Estimated by a model fitted to DFT

We ran ML-predicted HSE06 on Si replacing O adjacent to F at an interstitial site (Si_O–F_i) in m-hafnium oxide (remark: shallow levels aren't counted) and found that its E(+3/+1) - E_VBM is 2.82 eV. We ran surrogate HSE06 on Ag replacing Si adjacent to Be replacing Si (Ag_Si–Be_Si) in 4H-silicon carbide (No. 186) (remark: shallow levels aren't counted) and found that its E(−1/−2) - E_VBM is 1.3 eV. We ran ML-predicted HSE06 on Be replacing Sc adjacent to C replacing Sc (Be_Sc–C_Sc) in bixbyite scandium oxide (remark: shallow levels aren't counted) and found that its E(0/−2) - E_VBM is 4.36 eV. When substitutional Bi adjacent to substitutional F (Bi_Si–F_Si) in Si (silicon) is calculated with ML-estimated HSE06, the association energy for p-type limit, E_F = E_v (energy released on pairing) is 0.47 eV. When Mo replacing Ga adjacent to Ti replacing Ga (Mo_Ga–Ti_Ga) in monoclinic gallium oxide is calculated with estimated HSE06, the association energy for E_F = E_v + E_g/2 (energy released on pairing) is -0.32 eV. We ran ML-estimated HSE06 on Br replacing O adjacent to Sc replacing Cu (Br_O–Sc_Cu) in Cu2O (cuprous oxide) (No. 224) (remark: shallow levels aren't counted) and found that its E(+1/0) - E_VBM is 1.53 eV. We ran ML-HSE06 on Ag replacing Zr adjacent to C at an interstitial site (Ag_Zr–C_i) in monoclinic zirconia and found that its association energy for (Ag_Zr–C_i)^{-3} from Ag_Zr^{-3} + C_i^{0} (energy released on pairing) is 0.98 eV. When Hf replacing Ga adjacent to Y replacing Ga (Hf_Ga–Y_Ga) in GaN (gallium nitride) is calculated with estimated HSE06, the association energy for neutral defects (energy released on pairing) is 0.07 eV. When the Ga–vacancy pair moving on the Ti sublattice in rock-salt titanium carbide (No. 225) is calculated with ML-r2SCAN, the migration barrier is 5.17 eV. We ran surrogate HSE06 on Al on Ti's site next to interstitial Co in anatase TiO2 (I41/amd) (remark: shallow levels aren't counted) and found that its E(+3/+2) - E_VBM is 0.57 eV. When Cu replacing Y adjacent to interstitial O (Cu_Y–O_i) in cubic yttrium oxide is calculated with surrogate HSE06, the association energy for neutral defects (energy released on pairing) is 1.18 eV. We ran ML-r2SCAN on interstitial Ca (Ca_i) diffusion in rhombohedral yttrium oxyfluoride (No. 166) (q=+2) and found that its migration barrier is 1.82 eV. When Ge replacing La adjacent to Mn at an interstitial site (Ge_La–Mn_i) in hexagonal lanthanum oxide (No. 164) is calculated with ML-estimated HSE06 (remark: shallow levels aren't counted), the E(0/−1) - E_VBM is 3.83 eV. We ran estimated HSE06 on Al replacing Ga adjacent to interstitial Ga (Al_Ga–Ga_i) in InGaZnO4 (IGZO) (No. 10) (modeled as an ordered alloy) and found that its association energy for neutral defects (energy released on pairing) is 0.1 eV. When C replacing Ge adjacent to Cu replacing Ge (C_Ge–Cu_Ge) in α-quartz germanium dioxide is calculated with ML-estimated HSE06, the association energy for (C_Ge–Cu_Ge)^{-3} from C_Ge^{0} + Cu_Ge^{-3} (energy released on pairing) is 0.64 eV. We ran ML-estimated HSE06 on N replacing Sb adjacent to W replacing Ga (N_Sb–W_Ga) in GaSb (gallium antimonide) and found that its association energy for (N_Sb–W_Ga)^{-1} from N_Sb^{0} + W_Ga^{-1} (energy released on pairing) is 0.58 eV. When Cl on O's site next to W on Ce's site in ceria (CeO2) (Fm-3m) is calculated with estimated HSE06, the association energy for neutral defects (energy released on pairing) is 1.04 eV. When Hf replacing B adjacent to Fe at an interstitial site (Hf_B–Fe_i) in cubic boron arsenide (No. 216) is calculated with ML-HSE06, the association energy for neutral defects (energy released on pairing) is 0.36 eV. We ran surrogate HSE06 on Ga on Al's site next to In on Al's site in theta-Al2O3 (C2/m) and found that its association energy for neutral defects (energy released on pairing) is 0.01 eV. We ran estimated HSE06 on K replacing Si adjacent to P replacing Si (K_Si–P_Si) in beta-silicon nitride and found that its association energy for neutral defects (energy released on pairing) is 5.02 eV. When interstitial Ti (Ti_i) diffusion in CdTe (cadmium telluride) (q=+1) is calculated with surrogate HSE06, the migration barrier is 1.06 eV. We ran ML-estimated r2SCAN on interstitial Ni (Ni_i) diffusion in bulk 2H-molybdenum disulfide (No. 194) (q=+1) and found that its migration barrier is 0.6 eV. We ran ML-predicted r2SCAN on Mn migration by the interstitial mechanism in AlN (P63mc) (wurtzite, charge +3) and found that its migration barrier is 2.19 eV. When Fe on Hf's site next to Ga on Zr's site in HfZrO4 (Pc) (an ordered alloy) is calculated with ML-HSE06 (remark: shallow levels aren't counted), the E(+1/0) - E_VBM is 0.73 eV. When Cu replacing Mg adjacent to Y replacing Mg (Cu_Mg–Y_Mg) in MgO (magnesium oxide) is calculated with surrogate HSE06 (remark: shallow levels aren't counted), the E(+1/0) - E_VBM is 3.18 eV. We ran estimated r2SCAN on Cr migration by the interstitial mechanism in CaF2 (Fm-3m) (fluorite-type, charge +2) and found that its migration barrier is 2.06 eV. We ran ML-HSE06 on Nb replacing B adjacent to Na at an interstitial site (Nb_B–Na_i) in zinc-blende boron nitride and found that its association energy for neutral defects (energy released on pairing) is 2.19 eV. We ran ML-estimated HSE06 on substitutional Pd adjacent to substitutional Si (Pd_C–Si_C) in diamond (carbon) and found that its association energy for (Pd_C–Si_C)^{-2} from Pd_C^{-2} + Si_C^{0} (energy released on pairing) is -0.01 eV. When the Cd–vacancy pair moving on the In sublattice in bixbyite indium oxide (No. 206) (q=-4) is calculated with ML-predicted r2SCAN, the migration barrier is 2.14 eV. When B replacing W adjacent to La replacing W (B_W–La_W) in 2H-tungsten disulfide is calculated with ML-predicted HSE06 (remark: shallow levels aren't counted), the E(−1/−2) - E_VBM is 0.87 eV. When a Sr-on-O antisite adjacent to Ni at an interstitial site (Sr_O–Ni_i) in antiferrodistortive strontium titanate is calculated with estimated HSE06, the association energy for (Sr_O–Ni_i)^{+3} from Sr_O^{+2} + Ni_i^{+1} (energy released on pairing) is 0.1 eV. When a N-on-Si antisite adjacent to Zr replacing Si (N_Si–Zr_Si) in Si2N2O (disilicon dinitride oxide) (No. 36) is calculated with estimated HSE06 (remark: shallow levels aren't counted), the E(−1/−2) - E_VBM is 4.76 eV.